Estimates, from a fitted model

Columns: ML-estimated thermal conductivity κ [W/(cm K)]; ML-estimated melting point T_m [kelvins]
Li₂Ru: 0.33 911
MnAl4O7 [Pc]: 0.055 1951
Mg₃Cd₂Sn₂As₆: 0.015 1039
Ca4ZrP4 [P-43n]: 0.024 1855
Yb₂As₂Pd: 0.024 1630
CrAs₂: 0.064 1324
VGeOs: 0.058 1734
Be₀.₉₇Zn₀.₀₃SO₂: 0.051 887
TlAg₃Se₂: 0.0022 899
CdGa₂GeSe₆: 0.011 1097
Ti5Cu2Bi2Te12: 0.009 1116
LaPSe: 0.018 1826
Cu₀.₄₅Ag₀.₅Al₀.₉In₀.₁Te₂ [I4̄2d]: 0.014 1114
ZnGe0.1Si0.9N2Yb0.02O0.03: 0.12 1954
Ba5Sn4: 0.0075 1285
Sc₀.₈₅Yb₀.₁₅BS₃: 0.032 1436